Estimates, from a fitted model

For each compound: ML-estimated elastic constant C44 [GPa]; ML-estimated enthalpy of formation [eV/atom]; ML-estimated hardness H [GPa]; ML-estimated thermal expansion coefficient [10⁻⁶/K]; ML-estimated fusion temperature [kelvins]
Cs₂SeBr₆ (cesium hexabromoselenate) 9 -1.08 0.76 42.6 899
LaSn1.7Pb1.3 [Pm-3m] 31 -0.60 0.90 17.0 1235
Sn0.97Cu0.03S2 9 -0.51 2.30 10.9 997
YCu₂B₂N 76 -0.61 11.3 9.8 1681
Dy-Pt-Sn compound DyPt₃Sn₉ 26 -0.54 3.43 13.0 1190
DyPt2Si1.94In0.06 [I4/mmm] 62 -1.06 6.2 11.0 1942
GaCO₃ 44 -1.77 6.8 11.0 1159
manganese nitride MnN₃ 20 0.33 3.26 24.4 775
Na-In-Al compound NaIn₉Al₂ 14 -0.07 1.24 24.4 523
Ag-Ga compound Ag₀.₉₄Ga₀.₀₆ 35 0.00 1.96 19.8 1085
Mg-Au compound MgAu₂ 43 -0.43 1.72 20.2 1314
Ti-Rh compound Ti₀.₆Rh₀.₄ 78 -0.65 5.7 9.7 1799
Cu2.9492In0.8179Mg0.0909Be0.142 [Fm-3m] 60 -0.05 4.88 17.7 1130
potassium samarium fluoride KSmF₃ 18 -3.52 2.49 20.0 1278
SeW12 130 0.01 8.3 5.6 2950
Hf(WSe₄)₂ 14 -0.54 2.16 10.9 1150